Machine-learning estimates, not calculations

The As_O-F_O complex in o-HfO2 (Pca21) was studied in ML-estimated HSE06 (remark: shallow levels aren't counted), where its distance of the +2/0 level below the conduction band equals 3.73 eV.